Machine-learning estimates, not calculations

- hafnium zirconate (HfZrO<sub>4</sub>) (space group Pc), (C<sub>O</sub> + As<sub>Zr</sub>) complex, an ordered alloy: estimated HSE06 binding energy E<sub>b</sub> (isolated defects minus complex) for As<sub>Zr</sub><sup>•</sup> + C<sub>O</sub><sup>••</sup> ⇌ (As<sub>Zr</sub>–C<sub>O</sub>)<sup>•••</sup> 2.5 eV